Estimates, from a fitted model

# ML-estimated photoelectric work function [eV]; ML-estimated coefficient of thermal conductivity [W/(cm K)]; ML-estimated average atomic volume [Å³]; ML-estimated Debye temperature Θ_D [K]; ML-estimated bulk modulus B [GPa]
La0.48Sr0.52B6 | 2.63 0.391 10.1 848 170
Sc2Be17 (#166) | 4.26 0.68 9.6 1053 110
Na3NbTeS3 | 4.46 0.0084 26 205 23
Hf0.9Nd0.1 | 3.51 0.130 23 218 90
VCoP | 4.46 0.102 11.6 596 210
SnTe2 | 5.13 0.0166 31 153 29
Dy2Cl | 3.04 0.0468 27 204 49
RbCu | 2.10 0.250 38 119 10
SnMnS2 | 4.40 0.0120 22 255 42
Ti2PtC3 | 4.55 0.172 10.7 532 250
Ho2TaGa26W2 | 4.30 0.124 17.5 287 90
P0.99Te0.01 | 4.44 0.138 21 307 24
PbBi1.13Sb0.87Te4 | 5.07 0.0092 33 160 39
La0.4Mn2Pb2.6O7 | 5.01 0.0138 13.0 312 100
NdAl0.37Si1.63 | 3.79 0.147 21 362 80
Rb4Tl4CdPd2Cl14 | 4.56 0.00439 30 140 17
F0.4In0.6 | 4.01 0.115 21 174 36
Co3Te4 | 4.92 0.0262 20 260 73
K0.9Na0.1As2Ni1.7 (I4/mmm) | 1.68 0.107 20 213 39
Ni(BiO2)2 | 5.15 0.0200 14.7 252 66
VGaAu2 | 4.79 0.129 15.7 168 140
W2O | 4.67 0.178 12.6 342 320
SbAsS4 | 5.04 0.0154 24 205 20
Yb0.6Ca0.4B6 | 3.22 0.139 9.4 716 170